# Properties predicted by machine learning for possibly hypothetical materials

Formula & Symmetry & Method & Cohesion energy [eV atom⁻¹] \\
\hline
ZrAs2S7 & Fddd & ML-r2SCAN+rVV10 & 3.92 \\